# ML estimates for materials that may not exist

## Ba2FeMoO6 (C2/m, #12)
ML-r2SCAN+U shifted to the HSE06 gap results
refractive index n in the crystallographic c direction at λ = 589 nm: 2.3

## K3LaO6Sb2 (P-3m1, #164)
ML-r2SCAN shifted to the HSE06 gap results
refractive index n in the crystallographic c direction at λ = 589 nm: 1.8

## LiO3Te (R3c, #161)
ML-r2SCAN+U shifted to the HSE06 gap results
refractive index n in the crystallographic c direction at λ = 589 nm: 2.2

## CsF6RbTi (P312, #149)
ML-r2SCAN shifted to the HSE06 gap results
refractive index n in the crystallographic c direction at λ = 589 nm: 1.4

## C4H8Cl2NaLa2O4 (C2/c)
ML-r2SCAN+rVV10 shifted to the HSE06 gap results
refractive index n in the crystallographic c direction at λ = 589 nm: 1.7

## Mg2NpIn3C6Cl23 (P21)
ML-r2SCAN+rVV10 shifted to the HSE06 gap results
refractive index n in the crystallographic c direction at λ = 589 nm: 1.9

## O12Pb3Sr4Zn2 (P212121, #19)
ML-r2SCAN shifted to the HSE06 gap results
refractive index n in the crystallographic c direction at λ = 589 nm: 2.3

## Cl5CsHgK2 (Immm, #71)
ML-r2SCAN+rVV10 shifted to the HSE06 gap results
refractive index n in the crystallographic c direction at λ = 589 nm: 1.7

## Ca2OBr2 (C2/c)
ML-r2SCAN+rVV10 shifted to the HSE06 gap results
refractive index n in the crystallographic c direction at λ = 589 nm: 1.9

## Ra(N3)2 (Fddd)
ML-r2SCAN shifted to the HSE06 gap results
refractive index n in the crystallographic c direction at λ = 589 nm: 1.7

## Cs2O3Pt (P63/mcm, #193)
ML-r2SCAN shifted to the HSE06 gap results
refractive index n in the crystallographic c direction at λ = 589 nm: 2.2

## F4Pb (I41/a, #88)
ML-r2SCAN shifted to the HSE06 gap results
refractive index n in the crystallographic c direction at λ = 589 nm: 1.8